Neural-network predictions for known or invented materials (not simulated directly)

We ran ML-HSE on SrMnPF in P21 and found that its electronic permittivity is 5.8.
We ran ML-HSE on Ba(SCN)F in P21/m and found that its electronic permittivity is 3.0.
When La4Co3CrO12 in P-1 is calculated with ML-r²SCAN+U and HSE06, the electronic permittivity is 5.6.
When BaYSc6CuO12 in Imm2 is calculated with ML-HSE, the electronic permittivity is 4.2.
We ran ML-r²SCAN on BaB3N4H in Pnma and found that its electronic permittivity is 4.0.
We ran ML-r²SCAN and r²SCAN+rVV10 on MnBr2 in Pmm2 and found that its electronic permittivity is 3.8.
When K2AgAs in Cmcm is calculated with ML-HSE, the electronic permittivity is 6.0.
When Sr4Ti5Si2Ge2O22 in P3m1 is calculated with ML-r²SCAN, the electronic permittivity is 4.2.
We ran ML-PBE0 on La2HfMnMoO9 in P321 and found that its electronic permittivity is 4.5.
We ran ML-HSE on SrSb2O4 in C2/m and found that its electronic permittivity is 3.9.
When FeB2N2H11 in P21/c is calculated with ML-HSE, the electronic permittivity is 2.8.
When K2SiSe3 in P-1 is calculated with ML-HSE, the electronic permittivity is 3.8.
We ran ML-r²SCAN on Sn7PbO16 in Immm and found that its electronic permittivity is 4.4.
When ZnBr2 in P-3m1 is calculated with ML-r²SCAN+U+rVV10 and PBEsol+U, the electronic permittivity is 4.2.
When ZnC5PO3AsH6Cl2 in P21/c is calculated with ML-r²SCAN, the electronic permittivity by r2SCAN is 2.8.
We ran ML-r²SCAN on TeF in C2/m and found that its electronic permittivity by r2SCAN is 8.0.
When SrFeGaO4 in Imma is calculated with ML-HSE, the electronic permittivity is 3.8.
When MgCo2F8 in P21/c is calculated with ML-r²SCAN, the electronic permittivity is 2.8.
We ran ML-r²SCAN and r²SCAN+rVV10 on CaMg2Sb2 in P-3m1 and found that its electronic permittivity is 9.
We ran ML-r²SCAN on HfTiO4 in Pc and found that its electronic permittivity by r2SCAN is 5.5.
We ran ML-HSE on Ba2ScHO3 in I4mm and found that its electronic permittivity is 3.8.
When LaWO4 in P21/c is calculated with ML-r²SCANh, the electronic permittivity is 5.3.
When K3Cu14Ag3S10 in Cm is calculated with ML-r²SCAN, the electronic permittivity is 8.
When Tl4SnSe4 in P21/c is calculated with ML-r²SCAN, the electronic permittivity by r2SCAN is 9.